Machine-learning estimates for materials that may not exist (not first-principles results)

Mg2Au deposited on AlAs(110) was studied in ML-r²SCAN with HSE06 band edges (remark: this method failed a lab check), where its n-type Schottky barrier height equals 0.9 eV.

Cu2Sb on ZnO(0001) was studied in ML-r²SCAN, where its energy per unit interface area equals 0.9 J/m^2.

Within ML-r²SCAN+rVV10 with HSE06 band edges, the W(110)/Ti-terminated PbTiO3(100) interface is found to have an n-type Schottky barrier height of 0.4 eV.

Within ML-HSE06+SOC, the interface of ZnTe with MgSe0.75Te0.25, (001) orientation, at the in-plane lattice constant of ZnS0.0625Te0.9375 (remark: this method failed a lab check) is found to have a VBM of ZnTe relative to MgSe0.75Te0.25 of 1.2 eV.

Within ML-r²SCAN, Cl in the Mo matrix (T = 600 K) is found to have a Gibbs free energy of grain boundary segregation of -2.2 eV.

Within ML-r²SCAN+rVV10, amorphous 39.1HfO2·18.3La2O3·21.3ZrO2·21.3TiO2 (remark: a learned potential made the glass) is found to have a mass density of 6.8 g/cc.

Within ML-r²SCAN+rVV10 with HSE06 band edges, MoSi2N4 monolayer in contact with Cu(110) (remark: this method failed a lab check) is found to have an n-type Schottky barrier height of 0.0 eV.

the NiSc5Sb5AsSe8 (01-12) surface (space group R3) was studied in ML-r²SCAN+rVV10, where its E_surf equals 0.6 J/m^2.

Within ML-HSE, CoGa2AlO6 (space group R-3m) is found to have an ion-clamped dielectric constant of 4.1.

a-Si0.82Zr0.18O1.063N0.624 was studied in ML-r²SCAN+rVV10 (remark: a learned potential made the glass), where its per-atom formation energy equals -2.3 eV/atom.

Within ML-r²SCAN+rVV10, amorphous 70.1BaO·29.9In2O3 (remark: a learned potential made the glass) is found to have a mass density of 5.9 g/cc.

FeSr2O3Br (space group P4/nmm) (300 K) was studied in ML-r²SCAN+U, where its κ_lat without phonon-isotope scattering equals 4 W/mK.

Within ML-r²SCAN, a-Al0.48Si0.47La0.05O1.372N0.242 (remark: a learned potential made the glass) is found to have a predicted electronic gap counting tail states of 3.5 eV.

Within ML-HSE06+SOC, the interface of In0.5Al0.5As with In0.9375Al0.0625As0.8125Sb0.1875, (001) orientation, at the in-plane lattice constant of GaSb (remark: this method failed a lab check) is found to have a VBM of In0.5Al0.5As relative to In0.9375Al0.0625As0.8125Sb0.1875 of -0.3 eV.

Within ML-r²SCAN+rVV10, C8H6ClNO3 (space group P43) is found to have an elastic shear modulus of 7 GPa.

Within ML-HSE, the point defect N_S in SnAu2BaS4 (space group C2221) (remark: further charges may be stable) is found to have a (0/-1) CTL above the VBM of 0.3 eV.